Estimates for ideal, clean interfaces

Within estimated r2SCAN+rVV10, hexagonal Mg(101̄0)/orthorhombic Sr₂Si(001) (remark: this method failed a lab check: work of separation) is found to have an ideal work of separation (W_sep) of 0.99 J/m^2.

Within estimated r2SCAN+rVV10, hexagonal Hf₅Al₃N(101̄0)/cubic GaAs(110) (remark: this method failed a lab check: work of separation) is found to have an ideal work of separation (W_sep) of 2.08 J/m^2.

Within estimated r2SCAN+rVV10, tetragonal FePt(001)/trigonal TiSe₂(0001) is found to have an ideal work of separation (W_sep) of 1.61 J/m^2.

Within estimated r2SCAN+rVV10, hexagonal NbSi₂(101̄0)/tetragonal LaOF(100) (remark: this method failed a lab check: work of separation) is found to have an ideal work of separation (W_sep) of 1.37 J/m^2.